Estimated by a model fitted to DFT

Fm-3m LaSe(100) on I41/amd YVO4(110) was studied in surrogate r2SCAN+rVV10 (remark: this method failed a lab check: work of separation), where its separation work equals 1.11 J m-2.

Within surrogate r2SCAN+rVV10, Pt₂Ge(101̄0)/Sr(101̄0) is found to have a separation work of 2.79 J m-2.

Within surrogate r2SCAN+rVV10, Re(0001) in contact with quartz-structured GeO₂(0001) (remark: this method failed a lab check: a work of adhesion's change between two substrates) is found to have an ideal work of separation (W_sep) of 0.67 J m-2.

Within surrogate r2SCAN+rVV10, Ba₂ZrS₄(001)/Fe₂O₃(101̄1) is found to have a separation work of 1.04 J m-2.

Within surrogate r2SCAN+rVV10, Ti(0001) on MgF2(100) (rutile structure) (remark: this method failed a lab check: a work of adhesion's change between two substrates) is found to have an ideal work of separation (W_sep) of 0.98 J m-2.

Within surrogate r2SCAN+rVV10, Nb₂Se₃(101̄)/PdGa(110) is found to have a separation work of 0.98 J m-2.

Pd(001) on MoSi2(101) (molybdenum disilicide structure) was studied in surrogate r2SCAN+rVV10 (remark: this method has passed no lab check, and failed one on pairs that react), where its ideal work of separation (W_sep) equals 4.43 J m-2.

Ba(110) on YB6(111) (calcium hexaboride structure) was studied in surrogate r2SCAN+rVV10 (remark: this method has passed no lab check, and failed one on pairs that react), where its ideal work of separation (W_sep) equals 1.33 J m-2.